# Properties predicted by machine learning for real and hypothetical materials (not calculations)

Crystal, Space group, Case, Functional, Remark, Result
HoPdCa, P-62m, -, ML-r²SCAN, -, modulus of rigidity (G) 15.0 GPa
film of a-Ca2Sc2O5 on Si, -, -, ML-r²SCAN with hybrid band edges, a learned potential made the glass; this method failed a lab check, CBO (insulator relative to the semiconductor) 1.57 eV
Hf solute in Pt at 700 K, -, -, ML-r²SCAN, -, ΔG_seg at grain boundaries -0.04 eV
Pb2InTaO6, Fm-3m, temperature: 300, ML-r²SCAN, -, "lattice contribution to the thermal conductivity at 300 K (directional average, single isotope per element, r2SCAN + BTE) 1.75 W/m·K"
Y8Te3B4, C2/m, -, ML-HSE06, -, estimated bandgap 0.00 eV
"a-SiO2/(Ga,U)Ox/a-HfO2 (Ga:U = 75:25 in the interlayer)", -, -, ML-r²SCAN, a learned potential made the glass; this method failed a lab check; the HfO2 is largely crystalline, Vth change 0.070 V
Zr3CaN4, I4/mmm, -, ML-r²SCAN, -, bare plasma frequency ωpl 5.65 eV
Cu2GeS3 (copper germanium sulfide), Cmc21, "(110) surface, from the bulk band edges", ML-HSE06, -, ionisation energy 5.69 eV
amorphous Si29Se28S43, -, -, ML-r²SCAN+rVV10, a learned potential made the glass, material density 2.49 g/cc
amorphous In6P58Ag36, -, -, ML-r²SCAN with HSE06's shift, a learned potential made the glass; this method failed a lab check, estimated Tauc bandgap Eg 0.93 eV
ordered Ba2.25Sr0.75ZnSb2O9, C2/c, at 300 K, ML-r²SCAN+U, -, lattice thermal conductivity κ_pure of isotopically pure material 1.57 W/m·K
Fe0.55In0.24Ge0.21 glass, -, -, ML-r²SCAN, a learned potential made the glass; the modulus is about 15% above a fully relaxed glass's, Young's modulus 85 GPa
Sr4LiSb3O12, Im-3m, -, ML-r²SCAN, without LO-TO splitting, maximum zone-center phonon frequency (no LO-TO splitting) 791 cm-1
Se0.53Si0.31As0.16 glass, -, -, ML-r²SCAN+rVV10, a learned potential made the glass, formation energy per atom -0.27 eV atom⁻¹
Sc6AuIn5, Cmmm, -, ML-r²SCAN, -, formation enthalpy -0.58 eV atom⁻¹
LaAl0.5In0.5O3/Ba0.5Pb0.5Sn0.25Ti0.75O3 interface grown on PbTiO3(001), -, -, an ML model of a dielectric-dependent hybrid+SOC, this method failed a lab check, VBO (first layer relative to the second layer) -0.79 eV